Values estimated by a neural network for materials that may not exist (not first-principles results)

With ML-r2SCAN, we obtain for Pt8LiAl2 (space group C2/m) a lowest unscreened intraband plasma energy over electric-field directions of 3.08 eV.

Calculations on monoclinic Sc6As2PSb3 (space group C2/m) with ML-r2SCAN yield a lowest unscreened intraband plasma energy over electric-field directions of 2.47 eV.